Formula & Symmetry & Case & Theory & Remark & Result \\
\hline
ZnAlAsSe & P4$_1$2$_1$2 & Se$_{As}$, in the growth that favours it most & ML-r²SCAN with HSE06 band edges & further charges may be stable & formation energy with Fermi level at valence band top (charge 0) 1.5 eV \\
BaHfZrWO$_8$ & P$\bar{4}$m2 & - & ML-r²SCAN shifted to the HSE06 gap & - & Abbe number 31 \\
niobium molybdenum carbide Nb$_2$Mo$_2$C$_3$ & C2/m & - & ML-r2SCAN meta-GGA & - & width of hyperbolic range 0.00 eV \\
Nb3SiO8 & I-42m & - & ML-r²SCAN shifted to the HSE06 gap & - & refractive index at 589 nm (across c) 2.5 \\
RbK5H6 & C2/m, No. 12 & - & ML-r²SCAN shifted to the HSE06 gap & - & onset of direct absorption at 10 per μm 4.6 eV \\
scandium vanadate (ScVO$_4$) & I4$_1$/a & Si$_{V}$ & ML-r²SCAN with HSE06 band edges & further charges may be stable & transition level below conduction band (0/-1) 3.1 eV \\
strontium indium chromium oxide Sr$_2$InCrO$_6$ & P2$_1$/c & - & ML-r²SCAN+U & - & vibrational free energy (298 K) 25 meV/atom \\
LuMg2Cu & Cmcm & - & ML-r2SCAN meta-GGA & - & mean interband ε2 from 800 to 2500 nm 43 \\